Crystal	Space group	Theory	Fröhlich coupling constant α for electrons
GeTe2O8	C2/m	ML-r2SCAN	1.53
BaAl2Ti3O10	P-4m2	ML-r2SCAN	3.71
NH4GdAsO4F	Cc	ML-r2SCAN+rVV10 and r2SCAN	3.40
Ca12Sb8Te9Se12O3	Cmce	ML-r2SCAN+rVV10 and r2SCAN	1.06
CaYTlS3	P21/m	ML-r2SCAN	2.53
Cs2In2Sb2O7	C2/m	ML-r2SCAN	3.51
SrCa2(PS4)2	R-3	ML-r2SCAN	3.70
Sr3Zr2TiO9	P-3m1	ML-r2SCAN	2.72
LuPO4	C2/c	ML-r2SCAN	2.49
CsFeMoO5	P3121	ML-r2SCAN	9.0
Ba2ScAg5S6	Pnma	ML-r2SCAN	1.56
RbSb4F13	P-1	ML-r2SCAN	8.5
Sr2Mg(YO3)2	C2/m	ML-r2SCAN	2.85
K3NpCdGa2Se8	P21/c	ML-r2SCAN	4.2
Lu2Ti2O7 (lutetium titanate)	C2/m	ML-r2SCAN	5.5
AgTcO4 (silver pertechnetate)	I41/a	ML-r2SCAN	2.40